Machine-learning estimates, not calculations

Compound; Functional; Remark; Work of separation [J/m²]
CoPt(100)/BP(100) interface; ML-predicted r²SCAN+rVV10; this method failed a lab check: work of separation; 4.05
TaNi2(001)/ZnGa2Te4(001) interface; ML-predicted r²SCAN+rVV10; this method failed a lab check: work of separation; 2.25
LaH2(111)/bcc W(111) interface; ML-predicted r²SCAN+rVV10; -; 2.5
Ni3Si(100)/Pd3Te2(010) interface; ML-predicted r²SCAN+rVV10; -; 3.12